{"formula": "CaWO4", "sg": "Ia-3d", "xc": "ML-r2SCAN+U", "predicted band gap [eV]": 5.09}